Surrogate-model predictions

With ML-estimated HSE06, we obtain for an interstitial Cr atom and the C interstitial on neighbouring sites in monoclinic Ga2O3 a binding energy for E_F pinned at the host's own trapped hole's level of -2.21 eV.